| Compound | Space group | Method | Result |
|---|---|---|---|
| Zn2Ga2O5 | Pmc21 | ML-r²SCAN | hydrostatic bulk modulus 175 GPa |
| BaNiAlSi2 | P-6m2 | ML-r²SCAN | interband ε2 (5 eV) 8.8 |
| Rb4SeS | P4/mmm | ML-r2SCAN+rVV10 shifted to the HSE06 gap | efficiency of an ideal solar cell 0.5 μm thick by direct absorption 2.6 % |
| NaCoPaO4 | Imma | ML-r²SCAN | gap slope with pressure -14 meV/GPa |
| FIO3 | P212121 | ML-r2SCAN+rVV10 | vibrational free energy (200 K) 51.7 meV/atom |
| Bi4Ru2O11 | P-1 | ML-r²SCAN | largest atomic moment 1.28 μB |
| CaAg2P2 | I4/mmm | ML-r²SCAN | sunlight absorbed by an opaque piece 58.5 % |
| Ca2InSi5Ir5Pt3 | R3m | ML-r²SCAN | width of hyperbolic range 0.000 eV |
| La5Se4B | P4/mmm | ML-r²SCAN | Young's modulus 96 GPa |
| Ca3Ti4GePd4Ru5 | P4/mmm | ML-r²SCAN | spin polarisation of current 4 % |
| La2YSn | P4/mmm | ML-r²SCAN | elastic constant (C13) 32 GPa |
| Cr2Mo | C2/m | ML-r²SCAN | interband ε2 (1.25 eV) 36.2 |